Mn4N3 in Cmmm
functional: ML-r2SCAN
550 nm reflectance: 45.8 %

TaNb24Al3Pt3W in P1
functional: ML-r2SCAN
550 nm reflectance: 63.2 %